Estimates, from a fitted model

For each compound: ML-estimated elastic stiffness c_13 [GPa]; ML-estimated thermal conductivity k [W/(m K)]; ML-estimated melting temperature [K]; ML-estimated Debye temperature Θ_D [K]; ML-estimated formation enthalpy [eV/atom]
LuIr3 | 157 17.6 2399 229 -0.59
Zr0.1Hf0.9 | 68 20.7 2244 231 -0.07
SiMo5C2 | 199 17.8 2395 503 -0.23
Mn3.4Sn0.6 | 32.8 5.9 1351 344 -0.03
Be2Rh0.4Re0.6 (space group P63/mmc) | 114 24.2 1918 529 -0.39
Ba3Zn3TeP1.2As0.8O14 | 69 1.34 1594 361 -2.38
MgFeSiAgO5 | 92 2.82 1420 490 -2.25
GeSnO4 | 159 36.9 1726 614 -1.96
MgAs | 30.2 2.34 1315 323 -0.59
Ti0.15Gd0.85 | 23.9 6.0 1349 182 -0.06
Mg0.7Sc0.3 | 25.6 25.9 1116 396 -0.10
Si1.98Ge0.02 | 59 64 1599 621 -0.07
ZrMn3 | 37.5 7.1 1629 376 -0.20
Er0.8Ho0.2 | 24.1 9.2 1625 185 -0.09
KNa0.04Li0.96SO4 | 22.2 1.47 1011 390 -2.14
CaIr0.92Rh0.08Si3 | 89 17.7 1532 339 -0.64
Mn2Al2V | 72 18.1 1599 524 -0.30
Ge0.85Si0.15 (space group R-3m) | 38.9 15.4 1028 385 -0.04
TiAl0.2B1.8 | 93 64 3003 1103 -1.01
H1.8F0.2 | 1.04 3.17 50.8 178 -0.15
VRh2 (space group #194) | 153 20.0 1798 419 -0.32
YCo2P2C | 103 11.5 1650 489 -0.78
CsCrSe2 | 25.6 1.38 1305 216 -1.02
YNa3InN3 (space group P63/m) | 44.1 4.74 1307 413 -0.56
Be2Ge0.2Te0.8O4 | 40.2 3.03 1392 474 -2.27
YAs2 | 41.4 5.3 1601 312 -1.05